Surrogate-model predictions

cubic TiN(100)/cubic TiW(100) [bcc (100)]
functional: estimated r2SCAN+rVV10
work of interfacial separation: 2.4 J/m2

hexagonal Zr5Si3(10-10)/hexagonal MoSe2(0001)
functional: estimated r2SCAN+rVV10
remark: this method failed a lab check: work of separation
work of interfacial separation: 1.6 J/m2

cubic LuMg(111)/trigonal Ta2C(0001)
functional: estimated r2SCAN+rVV10
work of interfacial separation: 3.2 J/m2

C15 NdMg2(111)/fcc Au(100)
functional: estimated r2SCAN+rVV10
work of interfacial separation: 3 J/m2

P42/mnm TiO2(101) on R-3c ScBO3(10-11)
functional: estimated r2SCAN+rVV10
work of interfacial separation: 1 J/m2

Fm-3m Al(111) on P4/mmm PdHg(101)
functional: estimated r2SCAN+rVV10
work of interfacial separation: 2.4 J/m2

fcc Co(100)/trigonal SiO2(01-11)
functional: estimated r2SCAN+rVV10
remark: this method failed a lab check: work of separation
work of interfacial separation: 1.7 J/m2

tetragonal AgAlS2(101)/ilmenite-type CaSnO3(01-12)
functional: estimated r2SCAN+rVV10
work of interfacial separation: 0.9 J/m2

P63/mmc Co(10-11) on P63mc MoN(10-11)
functional: estimated r2SCAN+rVV10
work of interfacial separation: 3.5 J/m2

P-3m1 TiSe2(0001) on P21/c NdSe2(100)
functional: estimated r2SCAN+rVV10
remark: this method failed a lab check: work of separation
work of interfacial separation: 0.4 J/m2

I41md NbP(001) on Pm-3m YbHg(100)
functional: estimated r2SCAN+rVV10
work of interfacial separation: 2.9 J/m2

cubic Si(110)/rhombohedral CaCN2(01-12)
functional: estimated r2SCAN+rVV10
work of interfacial separation: 1.2 J/m2

cubic LaPt2(110)/orthorhombic La3TaO7(001)
functional: estimated r2SCAN+rVV10
remark: this method failed a lab check: work of separation
work of interfacial separation: 1.6 J/m2

orthorhombic ScSi(010)/cubic Ag2O(110)
functional: estimated r2SCAN+rVV10
remark: this method failed a lab check: work of separation
work of interfacial separation: 4 J/m2

cubic Sc3InN(110)/rhombohedral Ba2BiSbO6(11-20)
functional: estimated r2SCAN+rVV10
remark: this method failed a lab check: work of separation
work of interfacial separation: 4 J/m2

hexagonal WS2(0001)/orthorhombic CaCl2(100)
functional: estimated r2SCAN+rVV10
work of interfacial separation: 0.2 J/m2

Pm-3m Ca3PN(100) on R-3m KPrTe2(10-14)
functional: estimated r2SCAN+rVV10
work of interfacial separation: 1.2 J/m2

Heusler Co2MnGe(111)/A15 Cr3Si(111)
functional: estimated r2SCAN+rVV10
work of interfacial separation: 5.4 J/m2

tetragonal Ti4O5(100)/rhombohedral TlErS2(0001)
functional: estimated r2SCAN+rVV10
remark: this method failed a lab check: work of separation
work of interfacial separation: 1.2 J/m2

tetragonal Zr3Te(101)/rhombohedral MgPSe3(0001)
functional: estimated r2SCAN+rVV10
remark: this method failed a lab check: work of separation
work of interfacial separation: 1.7 J/m2

tetragonal Ni3P(100)/hexagonal SrCuAs(10-10)
functional: estimated r2SCAN+rVV10
remark: this method failed a lab check: work of separation
work of interfacial separation: 2.1 J/m2

orthorhombic ScGe(001)/orthorhombic SiSe2(100)
functional: estimated r2SCAN+rVV10
remark: this method failed a lab check: work of separation
work of interfacial separation: 0.4 J/m2

P63/mmc LaSeF(10-10) on Fd-3m ZnGa2O4(100)
functional: estimated r2SCAN+rVV10
work of interfacial separation: 1.6 J/m2

hexagonal Zr(10-10)/orthorhombic NiSi(011)
functional: estimated r2SCAN+rVV10
work of interfacial separation: 5.1 J/m2